{"formula": "Mg6Au2Al", "sg": "Immm, orthorhombic", "xc": "ML-DFT-r2SCAN", "predicted band gap [eV]": 0.00}
{"formula": "Si12H12Ta2O5", "sg": "P-1", "xc": "ML-r²SCAN+rVV10", "predicted band gap [eV]": 1.74}
{"formula": "MnPt12Cu3", "sg": "P4/mmm", "xc": "ML-DFT-r2SCAN", "predicted band gap [eV]": 0.00}
{"formula": "Cs6H4S", "sg": "Cmcm, orthorhombic", "xc": "ML-DFT-r2SCAN", "predicted band gap [eV]": 2.58}
{"formula": "Cs6AgAu2I3", "sg": "C2/m", "xc": "ML-r²SCAN+rVV10", "predicted band gap [eV]": 1.69}
{"formula": "LaMg3Ge3N6", "sg": "Cc, monoclinic", "xc": "ML-DFT-r2SCAN", "predicted band gap [eV]": 1.45}
{"formula": "ScSiAl5", "sg": "P4/mmm, tetragonal", "xc": "ML-DFT-r2SCAN", "predicted band gap [eV]": 0.00}
{"formula": "V3Si8Tc16MoAu4", "sg": "I-4m2, tetragonal", "xc": "ML-DFT-r2SCAN", "predicted band gap [eV]": 0.00}